Learned estimates of DFT results

compound  symmetry  system  method  remark  result
largely disordered NiY on amorphous HfO2 with 7 O/nm² between them  -  -  ML-DFT (r2SCAN)  a learned potential made the glass; this method failed a lab check  WF_eff 3.51 eV
bilayer AsMn2S3  -  -  ML-r²SCAN+rVV10  this method failed a lab check  work of separation W_sep 0.424 J/m²
(11-1)-oriented C10H10O6 surface  C2/c, No. 15  from the bulk band edges  ML-r²SCAN+rVV10  -  ionization energy 6.19 eV
a-HfTiO4 on top of 4H-SiC  -  -  ML-r²SCAN with hybrid band edges  a learned potential made the glass; this method failed a lab check  electron barrier height -0.01 eV
AgAu2S4  P2/m  (001) surface, from the bulk band edges  ML-DFT (r2SCAN)  -  ionization energy 5.09 eV
junction between Cd0.375Hg0.625Te and MgTe on a (110) Cd0.375Mg0.625Te substrate  -  -  ML-HSE06 + SOC  this method failed a lab check  CBM of MgTe relative to Hg0.625Cd0.375Te 1.68 eV
F solute in Rh at 900 K  -  -  ML-DFT (r2SCAN)  -  ΔG_seg at grain boundaries -1.33 eV
C3H10N2SeZn  Pbcm, No. 57  -  ML-r²SCAN+rVV10  -  m_h* 2.71 m0